At the ML-DFT-r2SCAN level, orthorhombic SnZnSc2S5 in Cmc2_1 shows an effective mass (holes) of 0.72 m_0.
According to ML-DFT-r2SCAN, rhombohedral Rh3LiK2F12 in R-3m has an effective mass (holes) of 9.1 m_0.